Machine-learning estimates, not calculations

cubic Y2O3 (Ia-3), In-In pair (In_Y–In_Y); estimated HSE; binding energy (positive if they attract) (In_Y(0) + In_Y(0) → In_Y–In_Y(0)): 0.1 eV
HfO2 (Pca21), vacancy-Cu pair (V_Hf–Cu_i); ML-HSE; binding energy (positive if they attract) (v_Hf(0) + Cu_i(+2) → v_Hf–Cu_i(+2)): 2.06 eV
zircon-type HfSiO4, C-Hf pair (C_Hf–Hf_Si); ML-HSE; binding energy (positive if they attract) (C_Hf(-2) + Hf_Si(0) → C_Hf–Hf_Si(-2)): 1.73 eV
zinc blende SiGe, Ag-Ga pair (Ag_Si–Ga_Si), ordered alloy structure; ML-estimated HSE; binding energy (positive if they attract) (between neutral defects): 0.28 eV